* Sr2MgRh4Si3 [P-4m2]: ML-DFT (r2SCAN) inverse volume compressibility 117 GPa
* Mg5ZrZn4 [P4/mmm]: ML-DFT (r2SCAN) inverse volume compressibility 61 GPa
* CuPb2(AsO4)2 [P-1]: ML-r2SCAN+U inverse volume compressibility 43 GPa
* Sr8Y2Al6PbCO23 [Cm]: ML-DFT (r2SCAN) inverse volume compressibility 129 GPa
* Hf$_6$ZnIn [P4/mmm]: ML-DFT (r2SCAN) inverse volume compressibility 109 GPa
* Zr2RuPdSn2 [I-42d]: ML-DFT (r2SCAN) inverse volume compressibility 137 GPa
* TiFe$_3$Ga$_2$Cu$_2$ [P3m1]: ML-DFT (r2SCAN) inverse volume compressibility 135 GPa
* La$_2$CuNbBi [P6$_3$/mmc]: ML-DFT (r2SCAN) inverse volume compressibility 64 GPa
* Ru$_2$RhCo$_3$ [P4/mmm]: ML-DFT (r2SCAN) inverse volume compressibility 243 GPa
* Sr3Au8Ge3 [Pnnm]: ML-DFT (r2SCAN) inverse volume compressibility 77 GPa
* Y$_4$Mg$_6$Al$_{23}$ [P4/nmm]: ML-DFT (r2SCAN) inverse volume compressibility 73 GPa
* PtAsP [P2$_1$3]: ML-DFT (r2SCAN) inverse volume compressibility 171 GPa